compound; theory; electron injection barrier [eV]
RuAl (110)/ZnO (101̄0) interface; ML-r²SCAN+rVV10 with HSE06 band edges; -0.01
Au (111)/Nb₂O₅ (110) interface; ML-r²SCAN+rVV10 with HSE06 band edges; 1.93
CuZn (110)/CdF₂ (110) interface; ML-r²SCAN+rVV10 with HSE06 band edges; 0.55
Pt₃Sn (111)/La₂O₃ (0001) interface; ML-r²SCAN+rVV10 with HSE06 band edges; 2.92